Surrogate-model predictions

Crystal; System; Functional; Remark; Result
AlN; Ge-Fe pair (GeAl–FeAl); estimated HSE06; shallow levels aren't counted; E(+/0) - E_VBM 2.77 eV
2H-MoS₂; vacancy-Mg pair (VMo–MgMo); ML-predicted HSE06; shallow levels aren't counted; E(-/2-) - E_VBM 0.77 eV
monoclinic HfO₂; Be-Ta pair (Beᵢ–Ta_{Hf}); estimated HSE06; -; complex binding energy (n-type limit, EF = Ec, positive if bound) 0.2 eV
rutile TiO₂; Ni-Nb pair (Niᵢ–Nb_{Ti}); ML-HSE06; shallow levels aren't counted; E(3+/2+) - E_VBM 1.77 eV